Surrogate-model predictions (not first-principles results)

With ML-DFT-r2SCAN, we obtain for the neutral sodium vacancy in sodium ditungstate (space group Cmce) (Na-rich) a unrelaxed formation energy of 6.1 eV.
Calculations on the neutral indium vacancy in In4SnS4 (space group Pa-3) (In-rich) with ML-DFT-r2SCAN yield a unrelaxed formation energy of 4.72 eV.
Calculations on the neutral bismuth vacancy in Ni2BiS2 (space group P6_3/mmc) (Bi-rich) with ML-r2SCAN+rVV10 yield a unrelaxed formation energy of 2.20 eV.
Calculations on the neutral barium vacancy in Ba3Dy2O6 (space group I4/mmm) (Ba-rich) with ML-DFT-r2SCAN yield a unrelaxed formation energy of 9.0 eV.
With ML-DFT-r2SCAN, we obtain for the neutral titanium vacancy in Pt7Ti (space group Fm-3m) (Ti-rich) a unrelaxed formation energy of 3.92 eV.
With ML-r2SCAN+rVV10, we obtain for the neutral tellurium vacancy in Bi2MoTe3O12 (space group Pnma) (Te-rich) a unrelaxed formation energy of 10.0 eV.
With ML-r2SCAN+rVV10, we obtain for the neutral antimony vacancy in ordered Ga0.25Al0.75Sb (space group P-43m) (Sb-rich) a unrelaxed formation energy of 4.24 eV.
Calculations on the neutral oxygen vacancy in Ba3ScRhO6 (space group R-3c) (O-rich) with ML-DFT-r2SCAN yield a unrelaxed formation energy of 5.2 eV.
Calculations on the neutral nickel vacancy in LaNi3Si2 (space group Imma) (Ni-rich) with ML-DFT-r2SCAN yield a unrelaxed formation energy of 1.36 eV.
Calculations on the neutral lead vacancy in PbCu2O3 (space group Pmmn) (Pb-rich) with ML-r2SCAN+U yield a unrelaxed formation energy of 4.92 eV.
Calculations on the neutral iron vacancy in Al9Fe3Ir4 (space group Fm-3m) (Fe-rich) with ML-DFT-r2SCAN yield a unrelaxed formation energy of 0.61 eV.
Calculations on the neutral nitrogen vacancy in V3N4 (space group P6_3/m) (N-rich) with ML-DFT-r2SCAN yield a unrelaxed formation energy of 2.40 eV.
Calculations on the neutral cobalt vacancy in Mn2CoIn (space group P2/m) (Co-rich) with ML-DFT-r2SCAN yield a unrelaxed formation energy of 0.89 eV.
With ML-DFT-r2SCAN, we obtain for the neutral yttrium vacancy in Pr4Y11S22 (space group C2/m) (Y-rich) a unrelaxed formation energy of 5.8 eV.
With ML-DFT-r2SCAN, we obtain for a neutral Si vacancy in V2SiC (space group P63/mmc) (Si-rich) a unrelaxed formation energy of 1.63 eV.
Calculations on the neutral silicon vacancy in SnFe6Si4 (space group R-3m) (Si-rich) with ML-DFT-r2SCAN yield a unrelaxed formation energy of 2.15 eV.